Neural-network predictions for real and hypothetical materials.

We ran ML-r2SCAN+rVV10 shifted to the HSE06 gap on Cs8AcLa3Y4Te16 (space group P2/m) and found that its direct absorption at 589 nm is 0 per μm.
We ran ML-DFT-r2SCAN on La8AuAl2 (space group C2/m) and found that its reflectance (650 nm) is 65 %.
When Pr2TiMnO6 (space group C2/c) is calculated with ML-DFT-r2SCAN (remark: 4f moments left out), the largest atomic moment is 4 μB.
We ran ML-r2SCAN+U on CaNiGe2O6 (space group C2/c) (at 300 K) and found that its median lifetime (heat carriers) is 8 ps.
When a nitrogen monovacancy in SrGa2SiN4 (space group I-42m) (in the growth that favours it most) is calculated with ML-r2SCAN with HSE06 band edges (remark: further charges may be stable), the formation energy with Fermi level at valence band top (charge 0) is 2.6 eV.
When NiPt5Al2 (space group P4/mmm) is calculated with ML-DFT-r2SCAN, the reflectance (450 nm) is 62 %.
We ran ML-DFT-HSE06 on C32H16Br2GeN8 (space group P-1) and found that its estimated least direct gap is 1.4 eV.
When the copper (001)–baddeleyite-structured zirconia (−111) interface is calculated with ML-r2SCAN+rVV10, the spacing is 1.6 Å.